Output of a DFT surrogate (not simulated directly).

We ran ML-HSE06+SOC on In0.9375Al0.0625P/In0.5625Al0.4375As on GaAs(110) (remark: this method failed a lab check) and found that its hole barrier from the first layer into the second layer is -0.31 eV.
We ran ML-r2SCAN meta-GGA on the (221) surface plane of Ho3Pt2 intermetallic (space group P4/mbm) and found that its γ_surf is 1.20 J/m2.
When pyrite-type PdSb2(100)/orthorhombic PdS2(001) is calculated with ML-r2SCAN+rVV10 with HSE06 band edges (remark: this method failed a lab check), the ΦBn is 0.37 eV.
When yttrium gold telluride (YAuTe2) (space group P3m1) (300 K) is calculated with ML-r2SCAN meta-GGA, the κ_lat without phonon-isotope scattering is 0.77 W/mK.
When nitrogen at the oxygen position (N_O) in Ba6SrZr(BO3)6 (space group R-3) (under the most favorable growth conditions for the defect) is calculated with ML-r2SCAN with HSE06 band edges (remark: further charges may be stable), the formation energy for EF in the middle of the band gap is 1.58 eV.
When the (111) surface plane of Br2B12O12 (space group Fm-3) (from the bulk band edges) is calculated with ML-HSE06 hybrid DFT, the ionization potential (IP) is 7.76 eV.
We ran ML-r2SCAN meta-GGA on the Co host with Cl solute at T = 400 K and found that its Gibbs free energy of grain boundary segregation is -1.27 eV.
We ran ML-r2SCAN with HSE06's shift on a-Si53As12Se35 (remark: a learned potential made the glass; this method failed a lab check) and found that its estimated Tauc gap is 1.70 eV.
We ran ML-r2SCAN meta-GGA on the (110) surface plane of Sc4FeAg intermetallic (space group C2/c) and found that its work function is 3.11 eV.
When iron at the yttrium position (Fe_Y) in calcium yttrium oxide (CaY2O4) (space group Cmcm) is calculated with ML-HSE06 hybrid DFT (remark: further charges may be stable), the (0/-1) defect level above the top of the valence band is 2.67 eV.
We ran an ML model of a dielectric-dependent hybrid+SOC on β-Al0.25In0.5Ga1.25O3/β-Al0.5In0.5GaO3 on β-Ga2O3(001) (remark: this method failed a lab check) and found that its electron barrier from the first layer into the second layer is 0.16 eV.
When magnesium zinc gallium oxide (Mg3Zn2Ga6O14) (space group P-6) is calculated with ML-r2SCAN, quasi-harmonic to first order, the average linear CTE at 300 K (r2SCAN) is 6.3 ppm/K.
We ran ML-r2SCAN meta-GGA on B9C2N9 (space group R3m) (temperature: 300) and found that its directionally averaged lattice thermal conductivity κl at 300 K for a monoisotopic composition (Peierls–Boltzmann equation, r2SCAN) is 251 W/mK.
We ran ML-r2SCAN meta-GGA on amorphous Si87La13 oxynitride with 12% N (remark: a learned potential made the glass) and found that its estimated energy gap including band tails is 3.72 eV.
We ran ML-r2SCAN with HSE06's shift on amorphous 61.6SiO2·30.3ZrO2·8.1Y2O3 (remark: a learned potential made the glass; this method failed a lab check) and found that its estimated Tauc gap is 5.79 eV.
When beryllium molybdenum oxide (BeMo2O4) (space group Pnma) is calculated with ML-HSE06 hybrid DFT, the estimated band gap Eg is 3.01 eV.
We ran ML-r2SCAN meta-GGA on PbZrSiO5 (space group P6_3/mmc) and found that its rigidity modulus is 56 GPa.
We ran ML-HSE06 hybrid DFT on the (010) surface plane of barium manganese fluoride (BaMnF4) (space group Cmc2_1) (from the bulk band edges) and found that its ionization potential (IP) is 6.54 eV.
When strontium gallium arsenide (Sr3Ga2As4) (space group Pnma) is calculated with ML-HSEsol, the static dielectric constant is 16.8.
When SrCa2GeS4 (space group P3_1) is calculated with ML-r2SCAN meta-GGA, the electron effective mass is 0.49 m₀.
When Im-3m W(110) on R-3m RbErS2(0001), fit 2 is calculated with ML-r2SCAN+rVV10 (remark: this method failed a lab check), the interfacial work of separation is 0.36 J/m2.
We ran ML-r2SCAN+rVV10 on β-TeO3(11-20) with a cubic ZnGa2O4(110) overlayer (remark: this method failed a lab check) and found that its interfacial work of separation is 2.63 J/m2.
When the (230) surface plane of barium indium selenide (BaIn4Se7) (space group Pmn2_1) is calculated with ML-r2SCAN meta-GGA, the γ_surf is 0.39 J/m2.
When Co27Ta19Ni14B40 metallic glass is calculated with ML-r2SCAN meta-GGA (remark: a learned potential made the glass), the material density is 10.51 g/cm³.
We ran ML-r2SCAN meta-GGA on the Cs–Mn exchange defect in Cs5Mn intermetallic (space group Cmmm) (charge: 0) and found that its E_f (close antisite pair) is 0.39 eV.
We ran ML-r2SCAN+rVV10 on cubic AlAs(110) with a cubic YP(100) overlayer (remark: this method failed a lab check) and found that its interfacial work of separation is 0.65 J/m2.
We ran ML-r2SCAN meta-GGA on TmScSi2O7 (space group C2) and found that its static dielectric constant is 9.8.
We ran ML-r2SCAN+rVV10 with HSE06 band edges on P43212 ZnP2(001) on Fm-3m Rb2Te(110) and found that its hole barrier from the film into the substrate is 0.46 eV.
When Y2MgZnRh3 intermetallic (space group P4/mmm) is calculated with ML-r2SCAN meta-GGA, the formation energy is -0.69 eV atom⁻¹.
When marcasite-type CuSe2(010)/trigonal Sm2O2S(01-11) is calculated with ML-r2SCAN+rVV10 with HSE06 band edges (remark: this method failed a lab check; 4f levels left out), the ΦBn is 2.96 eV.
We ran ML-r2SCAN+rVV10 with HSE06 band edges on a NbC(100) contact to ML antimonene (remark: this method failed a lab check) and found that its ΦBn is 0.43 eV.
When the (100) surface plane of zirconium chromium silicide (ZrCrSi) (space group Pnma) is calculated with ML-r2SCAN meta-GGA, the work function is 3.50 eV.